Estimated by a model fitted to DFT

When the HfW$_2$(100) [Fd$\bar{3}$m]/Si$_3$Ge(112) [P$\bar{4}$m2] [diamond structure (110)] interface is calculated with ML-predicted r²SCAN+rVV10 (remark: this method failed a lab check: work of separation), the interface separation energy is 4.59 J/m2.
When the LiPb(10$\bar{1}$1) [R$\bar{3}$m]/Nb$_2$Se(001) [C2/m] interface is calculated with ML-predicted r²SCAN+rVV10, the interface separation energy is 1.1 J/m2.
We ran ML-predicted r²SCAN+rVV10 on the FeNi$_3$(111) [Pm$\bar{3}$m]/Te(10$\bar{1}$0) [P3$_1$21] interface (remark: this method failed a lab check: work of separation) and found that its interface separation energy is 2.09 J/m2.
We ran ML-predicted r²SCAN+rVV10 on I4/m Ti5Se4(100) on Fm-3m KBr(100) (remark: this method failed a lab check: work of separation) and found that its interface separation energy is 0.27 J/m2.